Estimates for ideal, clean interfaces

| crystal | theory | work of separation [J/m²] |
|---|---|---|
| HoTl(110) (Pm-3m)/Nb5Si3(101) (I4/mcm) interface | ML-predicted r2SCAN+rVV10 | 2.84 |